Calculated results with some random noise added

monoclinic ZrO₂, Al substituting for Zr by approximate DFT-HSE06 (remark: the host may rearrange around Al_Zr(+1)) => transition level above valence band (+1/0) 0.87 eV
α-quartz SiO₂ (space group P3₂21), N substituting for O complexed with Mg substituting for Si by approximate DFT-HSE06 (remark: Mg_Si–N_O can rearrange into a lower defect; the host may rearrange around Mg_Si(0)) => binding energy (positive if they attract) (Mg_Si(0) + N_O(+1) → Mg_Si–N_O(+1)) 3.83 eV
alpha-Al₂O₃ (space group R3̄c), Ca substituting for Al complexed with Ca substituting for Al by approximate DFT-HSE06 (remark: the host may rearrange around Ca_Al–Ca_Al(+2); the host may rearrange around Ca_Al–Ca_Al(+1)) => transition level above valence band (+2/+1) 0.1 eV
AlN, Si substituting for Al complexed with Be substituting for Al by approximate DFT-HSE06 (remark: at or just beyond a band edge in HSE06) => transition level below conduction band (0/-2) -0.08 eV
HfZrO₄ (space group Pc), Y substituting for Zr complexed with Al substituting for Zr, modeled as an ordered alloy by approximate DFT-HSE06 (remark: the host may rearrange around Al_Zr–Y_Zr(+1); the host may rearrange around Al_Zr(+1); the host may rearrange around Y_Zr(+1)) => binding energy (positive if they attract) (Fermi level at the host's own trapped hole's level) 1.27 eV
GaN, F interstitial defect complexed with a vacant Ga site by approximate DFT-HSE06 (remark: v_Ga–F_i(-4) may not be converged; v_Ga–F_i can rearrange into a lower defect) => transition level above valence band (-2/-4) 3.13 eV
Si, substitutional Bi dopant complexed with a substitutional Bi dopant by approximate DFT-HSE06 => binding energy (positive if they attract) (Bi_Si(0) + Bi_Si(0) → Bi_Si–Bi_Si(0)) 0.24 eV
zinc blende SiC, O substituting for C by approximate DFT-HSE06 => transition level above valence band (+2/+1) 1.79 eV
ferroelectric orthorhombic HfO₂, Si substituting for Hf complexed with F substituting for O by approximate DFT-HSE06 (remark: some electrons of F_O–Si_Hf(-5) may be the host's own; F_O–Si_Hf(-5) may not be converged; the host may rearrange around F_O–Si_Hf(-5)) => binding energy (positive if they attract) (F_O(-1) + Si_Hf(-2) + 2 e⁻ → F_O–Si_Hf(-5)) 1.89 eV
C (space group Fd3̄m), H interstitial defect complexed with a substitutional P dopant by approximate DFT-HSE06 => transition level above valence band (+1/0) 1.12 eV
HfSiO4 (space group I41/amd), N on O's site next to a vacancy of O by approximate DFT-HSE06 (remark: the host may rearrange around N_O–v_O(+7); N_O–v_O(+7) may not be converged; N_O(+5) may not be converged; the host may rearrange around N_O(+5)) => binding energy (positive if they attract) (N_O(+5) + v_O(+2) → N_O–v_O(+7)) -2.23 eV
rutile TiO₂ (space group P4₂/mnm), Nb substituting for Ti complexed with Mg substituting for Ti by approximate DFT-HSE06 (remark: sensitive to the host's soft mode; the host may rearrange around Mg_Ti–Nb_Ti(+1)) => binding energy (positive if they attract) (Fermi level at the host's own trapped hole's level) 0.23 eV
A-type La₂O₃, vacant O site complexed with Sr substituting for La by approximate DFT-HSE06 => transition level above valence band (-1/-3) 4.83 eV
monoclinic Ga₂O₃, Cl substituting for O complexed with C substituting for O by approximate DFT-HSE06 (remark: C_O–Cl_O(+5) may not be converged; the host may rearrange around C_O–Cl_O(+5)) => transition level above valence band (+5/+1) 1.95 eV
SiGe (space group F-43m), Ag migration by the interstitial mechanism, ordered zinc-blende, charge +1 by approximate DFT-r2SCAN => migration barrier (in all three dimensions) 0.08 eV
β-Si₃N₄, H interstitial defect complexed with C substituting for N by approximate DFT-HSE06 => transition level above valence band (+2/0) 0.42 eV
cubic BAs (space group F4̄3m), Si substituting for B complexed with an As-on-B antisite by approximate DFT-HSE06 => transition level above valence band (+2/+1) 1.22 eV
argutite (GeO₂), H interstitial defect complexed with N substituting for O by approximate DFT-HSE06 => binding energy (positive if they attract) (Fermi level at mid-gap) 1.31 eV
CuAu-I ordered InGaAs₂ (space group P4̄m2), vacant Ga site complexed with Be substituting for Ga, modeled as an ordered alloy by approximate DFT-HSE06 (remark: Be_Ga–v_Ga(-1) can rearrange into a lower defect; Be_Ga–v_Ga can rearrange into a lower defect; v_Ga can rearrange into a lower defect) => binding energy (positive if they attract) (Be_Ga(-1) + v_Ga(-1) + h⁺ → Be_Ga–v_Ga(-1)) 0.31 eV
ZnSe, Bᵢ diffusion, +3 charge state by approximate DFT-r2SCAN => migration barrier (in all three dimensions) 0.51 eV
rutile SnO₂, vacancy-assisted diffusion of substitutional Hf on Sn sites, -4 charge state by approximate DFT-HSE06 (remark: r2SCAN's barrier changed by -0.36 eV from the smaller supercell to the larger, so it may not be converged in the cell's size) => migration barrier (along [0 0 1]) 3.27 eV
InP, S substituting for P complexed with C substituting for P by approximate DFT-HSE06 => binding energy (positive if they attract) (Fermi level at the valence band's top) 0.12 eV
bixbyite Y₂O₃, vacancy-assisted diffusion of substitutional S on O sites, neutral by approximate DFT-r2SCAN (remark: At the highest saddle the closed shell isn't the lowest electronic state) => migration barrier (in all three dimensions) 2.66 eV